Ga2Sr3SiO8 (#164) by ML-r2SCAN => predicted dE_g/d ln V -5.9 eV
Sr2CaTeO6 (Fm-3m) by ML-r2SCAN => predicted dE_g/d ln V -8.9 eV
Al8InLu7O24 (#221) by ML-r2SCAN => predicted dE_g/d ln V -5.0 eV
Si2H8I3AsSn (#33) by ML-r2SCAN+rVV10 => predicted dE_g/d ln V 2.4 eV
AlGaSiGeTe6 (P-31m) by ML-r2SCAN+rVV10 => predicted dE_g/d ln V 3.1 eV
BaZnH4 (I41/amd) by ML-r2SCAN => predicted dE_g/d ln V 0.6 eV
VBi8Sb7O32 (#2) by ML-r2SCAN => predicted dE_g/d ln V -0.4 eV
KF (#221) by ML-r2SCAN => predicted dE_g/d ln V -7.2 eV